Surrogate-model predictions

## film of cubic TaN(100) on tetragonal BaS₃(001)
surrogate r²SCAN+rVV10 results
remark: this method failed a lab check: work of separation
interface separation energy: 1.63 J/m^2

## film of cubic Cu(111) on rhombohedral KLaS₂(101̄1)
surrogate r²SCAN+rVV10 results
remark: this method failed a lab check: work of separation
interface separation energy: 0.87 J/m^2